Formula  Symmetry  Case  Method  Remark  Result
CsNbMoP4O16  P-3  -  ML-r2SCAN  -  static dielectric constant 11.6
largely disordered MoSr/a-Al$_{2}$O$_{3}$ stack  -  -  ML-r2SCAN  a learned potential made the glass  unrelaxed work of separation 3.02 J/m²
amorphous Hf74Ca26 oxynitride with 43% N  -  -  ML-r²SCAN with HSE06's shift  a learned potential made the glass; this method failed a lab check  estimated Tauc gap 3.40 eV
interface between Ag$_{3}$Sn and SiGe(110)  -  -  ML-r2SCAN  -  interface energy 0.77 J/m²
Al$_{2}$S$_{4}$  P$\bar{3}$1c  -  ML-r²SCANh  -  formation energy -0.85 eV/atom
NdNbO$_{4}$(110)/BaTe(100) junction  -  -  ML-r²SCAN+rVV10 with HSE06 band edges  4f levels left out  valence offset (film less substrate) -2.50 eV
AgInTe$_{2}$(001)/SrS$_{2}$(100) junction, fit 4  -  -  ML-r²SCAN+rVV10 with HSE06 band edges  -  valence offset (film less substrate) 0.23 eV
AgH$_{2}$C$_{3}$N$_{2}$  Cmc2$_{1}$  -  ML-HSE06  -  electronic permittivity 3.43
GaBe$_{2}$PN$_{4}$  Pc  nickel interstitial defect  an ML model of the study of a defect (r²SCAN, against HSE06's band edges)  further charges may be stable  defect's formation energy in mid-gap, under the growth that favours it 5.78 eV
Ba3Ca4Mg  P4/mmm  -  ML-r2SCAN  -  bulk modulus 13.4 GPa
1L arsenene/Pd(110) interface  -  -  ML-r²SCAN+rVV10  -  unrelaxed work of separation 2.64 J/m²
Sc$_{4}$Ba$_{3}$O$_{9}$  R$\bar{3}$m  potassium incorporated on the barium sublattice  ML-HSE06  further charges may be stable  transition level above valence band (+1/0) 0.26 eV
In$_{4}$Co$_{15}$Tm  P4/mmm  -  ML-r2SCAN  4f levels left out  estimated band gap 0.00 eV
Co2Ca3Sb4  C2/c  -  ML-r²SCAN+rVV10  -  formation energy -0.62 eV/atom
H$_{20}$C$_{26}$N$_{6}$O$_{13}$  P6$_{3}$mc  -  ML-r²SCAN+rVV10  -  mean electron effective mass 12.9 m_e
amorphous (HfO$_{2}$)$_{0.718}$(Al$_{2}$O$_{3}$)$_{0.167}$(Ta$_{2}$O$_{5}$)$_{0.115}$  -  -  ML-r²SCAN with HSE06's shift  a learned potential made the glass; this method failed a lab check  estimated Tauc gap 5.05 eV